Estimates from a network trained on simulations for possibly hypothetical materials (not calculations).

[ML-DFT-r2SCAN] Ru5Sc2Si2 (space group #123): reflectivity at 550 nm = 50 %
[ML-r2SCAN+rVV10] In2La6NF (space group #225): reflectivity at 550 nm = 59 %
[ML-DFT-r2SCAN] Pd9Mn2Hf (space group #123): reflectivity at 550 nm = 57 %
[ML-DFT-r2SCAN] Zn2Pt2NbTi2 (space group #166): reflectivity at 550 nm = 56 %